Machine-learning estimates, not calculations

Within estimated r²SCAN+rVV10, hexagonal VB2(10-12)/face-centered cubic Al(111) is found to have a separation work of 3.2 J/m².

Pm-3m ThRh3(100) on I-42d CdGeAs2(110) was studied in estimated r²SCAN+rVV10 (remark: this method failed a lab check: work of separation), where its separation work equals 3.7 J/m².

P-6m2 MoP(10-10) on P63/mmc Hf(0001) was studied in estimated r²SCAN+rVV10, where its separation work equals 4.6 J/m².

Within estimated r²SCAN+rVV10, D8m W5Si3(100)/trigonal BeF2(10-10) (remark: this method failed a lab check: work of separation) is found to have a separation work of 1 J/m².

B1 LaBi(100)/face-centered cubic Pt(111) was studied in estimated r²SCAN+rVV10, where its separation work equals 2.7 J/m².

hexagonal ZrB2(11-20)/tetragonal YSi2(001) was studied in estimated r²SCAN+rVV10, where its separation work equals 2.7 J/m².

413 MAX phase AlTi4N3(0001)/6H SiC(0001)B was studied in estimated r²SCAN+rVV10 (remark: this method failed a lab check: work of separation), where its separation work equals 6.2 J/m².

α-CaF2(111)/enargite-type Cu3PSe4(010) was studied in estimated r²SCAN+rVV10, where its separation work equals 0.3 J/m².

I-42d CdSnP2(110) on P-4m2 InGaP2(100) [zincblende (110)] was studied in estimated r²SCAN+rVV10, where its separation work equals 1.8 J/m².

Within estimated r²SCAN+rVV10, Ag(001) on MgGa2O4(001) (spinel structure) (remark: this method failed a lab check: a work of adhesion's change between two substrates) is found to have an ideal work of separation (W_sep) of 0.8 J/m².

hexagonal C(0001)/monoclinic MgV2O6(001) was studied in estimated r²SCAN+rVV10 (remark: this method failed a lab check: work of separation), where its separation work equals 0.3 J/m².

Cmc21 Sr2Nb2O7(010) on F-43m SiGe(110) was studied in estimated r²SCAN+rVV10, where its separation work equals 1.2 J/m².

Within estimated r²SCAN+rVV10, C2/m NbTe2(10-1) on P4/mmm MnPt(101) is found to have a separation work of 1.2 J/m².

Within estimated r²SCAN+rVV10, tetragonal Ti3Ge(110)/CsCl-type YAg(111) is found to have a separation work of 2.4 J/m².

CsCl-type VTc(110)/cubic TiC(100) was studied in estimated r²SCAN+rVV10, where its separation work equals 4 J/m².

L12 VRh3(100)/tetragonal BaO2(001) was studied in estimated r²SCAN+rVV10 (remark: this method failed a lab check: work of separation), where its separation work equals 4.3 J/m².

tetragonal Nb4N5(100)/tetragonal TiSb2(101) was studied in estimated r²SCAN+rVV10, where its separation work equals 2.2 J/m².

tetragonal Hf3Te2(001)/orthorhombic Ca2Sn(001) was studied in estimated r²SCAN+rVV10 (remark: this method failed a lab check: work of separation), where its separation work equals 0.6 J/m².

delafossite PtCoO2(0001)/trigonal AgScSe2(10-10) was studied in estimated r²SCAN+rVV10 (remark: this method failed a lab check: work of separation), where its separation work equals 3.1 J/m².

Pm-3m ScAl3(111) on P6/mmm BaAg5(0001) was studied in estimated r²SCAN+rVV10, where its separation work equals 2.3 J/m².

cubic HfB12(110)/hexagonal Mn5Ge3(10-10) was studied in estimated r²SCAN+rVV10, where its separation work equals 3.7 J/m².

rhombohedral MoB2(10-11)/tetragonal FeNi(001) was studied in estimated r²SCAN+rVV10, where its separation work equals 5.5 J/m².

tetragonal Ti3Ge(110)/ζ-Fe2N-type W2C(111) was studied in estimated r²SCAN+rVV10, where its separation work equals 4.3 J/m².

cubic ScPt(110)/monoclinic MoTe2(001) was studied in estimated r²SCAN+rVV10, where its separation work equals 1.3 J/m².